Estimated by a model fitted to DFT

Crystal; Space group; Case; Method; Result
α-quartz SiO2; P3221; Br on O's site next to interstitial O; estimated DFT-HSE06; association energy (neutral defects, energy released on pairing) 4.15 eV
2H-MoS2; P63/mmc; C on S's site next to interstitial K; ML-DFT-HSE06; association energy ((C_S-K_i)^- formed from C_S^2- + K_i^+, energy released on pairing) 1.3 eV
cubic cadmium(II) telluride; -; complex formed by nickel substituting for cadmium and aluminum substituting for cadmium (Ni_Cd–Al_Cd); ML-DFT-HSE06; association energy (E_F at midgap, energy released on pairing) 0 eV
HfO2; Pca21; N on O's site next to a vacancy of O; ML-estimated DFT-HSE06; association energy (neutral defects, energy released on pairing) 2.37 eV
monoclinic zirconium oxide; -; complex formed by selenium substituting for oxygen and hafnium substituting for zirconium (Se_O–Hf_Zr); ML-estimated DFT-HSE06; association energy ((Hf_Zr-Se_O)^2+ formed from Hf_Zr^0 + Se_O^2+, energy released on pairing) 0.01 eV
cubic gallium(III) arsenide; -; complex formed by magnesium substituting for gallium and silver substituting for gallium (Mg_Ga–Ag_Ga); ML-predicted DFT-HSE06; association energy (neutral defects, energy released on pairing) 0.19 eV
2H-tungsten(IV) selenide; P6_3/mmc; complex formed by a vacancy on the tungsten sublattice and iron substituting for tungsten (V_W–Fe_W); ML-predicted DFT-HSE06; association energy ((Fe_W-V_W)^3- formed from Fe_W^2- + V_W^-, energy released on pairing) 0.18 eV
cubic scandium(III) oxide; -; complex formed by zirconium substituting for scandium and selenium substituting for oxygen (Zr_Sc–Se_O); surrogate DFT-HSE06; association energy (neutral defects, energy released on pairing) 0.38 eV